Estimates, from a fitted model

ML-estimated modulus of compression [GPa]:
NdOP = 103
BaMoSe3 = 46.3
VCo2 = 214
Si2BHO6 = 55
Mn2Tl1.7Cd0.3O7 = 196
Rb2Mo5S16 = 18.7
CoCe2S4 = 74
PdSiF6 = 30.5
Zn0.7Hg0.3Te = 46.8
FeCoMo3O8 = 153
Cs3Co2Br9 = 11.8
ZrNi2B2C = 222
MgSeO4 = 62
NiPd4 = 187
Au2.6Ag0.4Pt = 193
As4O7 = 21.0
V4SbS8 = 63
HfN0.0774C0.8896 = 246
Be3Al1.99In0.01Ge6O18 = 154
Zn2Si3O8 = 173
SiH4 [I-43m] = 3.25
GdYO3 = 144
FeBrO = 32.6
Li3FeCo2As3 = 60
IrBr4 = 14.6
YO(OH) = 103
hexagonal Ti2SiSn [P63/mmc] = 118
Si2S5 = 13.9
K3ScF6 = 35.7
YSb12Ru4 = 100
CsSrBe3F9 = 32.2
Tl2S3 = 23.9